Estimates for ideal, clean interfaces

compound & method & work of separation [J/m²] \\
\hline
Cr$_{3}$Si (100)/Ni (100) interface & surrogate r2SCAN+rVV10 & 4.77 \\
PdHg (101)/Bi$_{3}$Se$_{4}$ (0001) interface & surrogate r2SCAN+rVV10 & 0.64 \\